Approximate values: calculated results with some random noise added.

Note on C substituting for As or P at the In₀.₅Ga₀.₅P/GaAs(001) interface (impurity sheet density 1.56×10¹⁴ cm⁻²): energy relative to the main interface site (in place of As, in the third atomic layer of GaAs) with approximate r²SCAN is about 0.01 eV.
We consider ZrO₂ with an AlNi metal gate (remark: a learned potential made the glass), for which the approximate r²SCAN unrelaxed work of separation is about 1.88 J/m².
This section concerns Al₂O₃ with a largely disordered Ca₃Sc metal gate, with 4.5 O/nm² at the interface (remark: a learned potential made the glass; doubtful), whose hole barrier in approximate r²SCAN with HSE06 band edges is 4.65 eV.
We consider SrFI on BiTeCl, for which the approximate r²SCAN+rVV10 with HSE06 band edges electron barrier from the lower sheet into the upper is 3.53 eV.
For the Ga impurity occupying Si site 1 in layer 2 of an amorphous Ti₀.₅₀(Si,Ge)0.50 contact to Si₀.₅Ge₀.₅ (2 Ge and 2 Si neighbors, wide sample 7), the approximate r²SCAN (Ansatz, on VASP's structure) segregation energy from the bulk is -0.8 eV.
The approximate HSE binding energy (positive if they attract) (between neutral defects) for a magnesium–silicon defect pair (MgB–SiB) in c-BN is about 5.51 eV.
In this work, the metastable transition level above valence band (+2/+1) for a vacancy of In next to a vacancy of O in bixbyite In2O3 (Ia-3) (remark: the host may rearrange around v_In–v_O(+2)) at the approximate HSE level is about 1.9 eV.
With exchange and correlation described by approximate r²SCAN, the energy relative to the main interface site (in place of As, in the eighth atomic layer of GaAs) for the In₀.₂₅Ga₀.₇₅As/GaAs(001) heterojunction with an interfacial P_As defect (impurity sheet density 1.56×10¹⁴ cm⁻²) is 0.0 eV.
Property: valence offset (film less substrate); system: Fd-3m Ca2Nb2O7(110) on F-43m CdS(110); approximate r²SCAN+rVV10 with HSE06 band edges value: 0.5 eV.
In the case of the Ru (101̄3) grain boundary with substitutional S at both the loose and tight sites in a 2-fold supercell, the segregation energy per defect from approximate r²SCAN is -0.60 eV.
For the metastable transition level below conduction band (0/-1) of tin at the hafnium position (SnHf) in monoclinic HfO₂, approximate HSE yields 0.68 eV.
Note on vacancy-mediated silicon diffusion on the niobium sublattice in bcc Nb: solute-vacancy binding energy (positive if they attract) with approximate r²SCAN is about 0.58 eV.
The segregation energy (from the interior of Si0.25Ge0.75) obtained with approximate r²SCAN for interstitial O at the Ge/Si₀.₂₅Ge₀.₇₅(001) interface (impurity sheet density 1.59×10¹⁴ cm⁻²) (remark: the alloy is an ordered stand-in) is 0.0 eV.
Within approximate r²SCAN+rVV10 with HSE06 band edges, the hole barrier for Fm-3m Rh(100) on Pnma SrZrO3(010) (remark: this method failed a lab check: a barrier's change between two metals on one substrate) comes to about 3.30 eV.
For Ca0.5Pb0.5SnO3/KNb0.25Sb0.75O3 on PrScO3(001), the hole barrier from the first layer into the second at the approximate dielectric-dependent hybrid + SOC level of theory is 0.79 eV.
